crystalline VC on top of a-HfO<sub>2</sub>, with 2 interfacial O atoms per nm²
functional: ML-DFT (r2SCAN)
remark: a learned potential made the glass
W<sub>sep</sub> (unrelaxed): 2.51 J/m2

Pd<sub>2</sub>Br<sub>5</sub> in No. 15
functional: ML-DFT (r2SCAN)
bulk modulus K: 15.4 GPa

TeHPO<sub>4</sub>·H<sub>2</sub>O in No. 148
functional: ML-r²SCAN+U
hole eff. mass: 3.09 m_0

Ca21Nd6O26 in I4/mmm, (001) surface
functional: ML-DFT (r2SCAN)
surface energy γ: 0.59 J/m2

BaCrV<sub>2</sub>O<sub>8</sub> in No. 164
functional: ML-r²SCAN+U
G: 32.1 GPa

amorphous Al<sub>0.76</sub>Ge<sub>0.2</sub>La<sub>0.04</sub>O<sub>1.6</sub>
functional: ML-DFT (r2SCAN)
remark: a learned potential made the glass
estimated E<sub>gap</sub> (incl. tail states): 3.87 eV

ZnO/In<sub>0.1875</sub>Al<sub>0.0625</sub>Ga<sub>0.75</sub>N, (0001) orientation, at the in-plane lattice constant of ZnTe
functional: ML-HSE06 with spin–orbit coupling
remark: this method failed a lab check
valence band offset ΔE<sub>v</sub> (positive if lower in the second layer): -0.10 eV

NiAlBO4 in Pnma, #62, absolute temperature 300 K
functional: ML-DFT (r2SCAN)
lattice thermal conductivity κ<sub>l</sub> in the absence of isotopic disorder: 19.2 W/m-K

TlCu<sub>2</sub>PS<sub>3</sub> in No. 198
functional: ML-r²SCAN+rVV10
estimated E<sub>g</sub>: 1.84 eV

K<sub>4</sub>Pd(PO<sub>4</sub>)<sub>2</sub> in No. 12
functional: ML-DFT (r2SCAN)
bulk modulus K: 39.4 GPa

BaScBe<sub>6</sub>AgGe<sub>2</sub>S<sub>13</sub> in No. 2
functional: ML-hybrid DFT (HSE06)
estimated E<sub>g</sub>: 3.06 eV

SrCd<sub>2</sub>Sb<sub>2</sub> in No. 164
functional: ML-r²SCAN+rVV10
estimated E<sub>g</sub>: 0.45 eV